Rough figures, taken from calculations and perturbed at random.

Property: segregation energy per defect; system: a Σ11(113) grain boundary in Rh with N in hole 1; approximate r2SCAN (Ansatz, relaxing) value: about 0.4 eV.
For a system consisting of the O-doped Ru (10-11) GB (substitutional, tight site), the approximate r2SCAN (VASP, on a learned potential's structure, coarse mesh) segregation energy per defect is about -1.28 eV.
With the approximate r2SCAN (Ansatz, on a learned potential's structure, mesh ang: 32) functional, the segregation energy per defect for a Σ5(310) grain boundary in Mo with C in hole 1 and C in hole 2, in a 2-fold cell works out to -1.8 eV.
In this work, the segregation energy per defect for a Σ5(310) molybdenum grain boundary with carbon occupying interstitial position 1 at the approximate r2SCAN (Ansatz, on a learned potential's structure, mesh ang: 32) level is -2.41 eV.
Going by approximate r2SCAN (VASP, on a learned potential's structure, cutoff ev: 450, mesh ang: 32, semicore: True), the segregation energy per defect for the Ru(10-13) GB with S_i at site 1 should be about -0.73 eV.
